Neural-network predictions for known or invented materials (not first-principles results):

trigonal PrU2O6(11-20) slab (P-3m1, trigonal)
functional: ML-r2SCAN
γ_surf: 1.1 J/m^2

Mo2SeS3 (P3m1), Nb on Mo's site
functional: ML-r2SCAN+rVV10 with HSE06 band edges
remark: further charges may be stable
ε(-1/0) − E_v: 0.1 eV

monoclinic Ca2ZrMn3Se6S2O8 (P2_1/c, monoclinic)
functional: ML-HSE06
optical dielectric constant: 4.5

amorphous Ge32Sn8Se20Te40
functional: ML-r2SCAN+rVV10
remark: a learned potential made the glass
energy of formation: -0.1 eV atom⁻¹

rhombohedral Zr2B (R32, rhombohedral)
functional: ML-r2SCAN
plasma frequency ω_p: 3.0 eV

orthorhombic Rb5PS4Cl2 (Amm2, orthorhombic)
functional: ML-r2SCAN
remark: without LO-TO splitting
highest Γ-point phonon frequency: 524 cm⁻¹

non-crystalline Ta–Ba–Si–O–N (25.7 at.% Ta, 9.3 at.% Ba, 2.2 at.% Si, 32 at.% O and 30.7 at.% N)
functional: ML-r2SCAN+rVV10
remark: a learned potential made the glass
material density: 7.6 g cm⁻³

Au2InSbO6 (P21/c), (010) surface, from the bulk band edges
functional: ML-r2SCAN+U
IP: 6.3 eV

Li3Ti6Ge5AsP3 (I4mm)
functional: ML-vdW-DF-cx
enthalpy of formation: -0.8 eV atom⁻¹

monoclinic Y4RhSe2S (P2/m, monoclinic)
functional: ML-r2SCAN+rVV10
bulk modulus B_0: 80 GPa

V2SrMo (Fm-3m)
functional: ML-r2SCAN, quasi-harmonic to first order
mean linear thermal expansion coefficient at 300 K from r2SCAN: 12 10⁻⁶/K

tetragonal Pd3Mg(101) slab (I4/mmm, tetragonal)
functional: ML-r2SCAN
work function Φ: 4.4 eV

AgZn/Si (100)
functional: ML-r2SCAN
specific interface energy γ_i: 1.0 J/m^2

Sr12FeIr6 (R-3), (11-20) surface
functional: ML-r2SCAN
γ_surf: 0.6 J/m^2

non-crystalline Si14Ta11.4La7.2O67.4
functional: ML-r2SCAN
remark: a learned potential made the glass
ΔE_f: -3.1 eV atom⁻¹

GaN/a-Mg0.7Hf0.3O1.3 interface
functional: ML-r2SCAN with hybrid band edges
remark: a learned potential made the glass; this method failed a lab check
conduction band offset (Mg0.7Hf0.3O1.3 relative to GaN): 1.4 eV